Machine-learning estimates, not calculations

Crystal  Symmetry  Case  Functional  Binding energy (positive if they attract) (between neutral defects) [eV]
polar orthorhombic hafnium oxide  Pca2_1, no. 29  complex of Hf-site Y and an O self-interstitial  estimated DFT-HSE06  0.74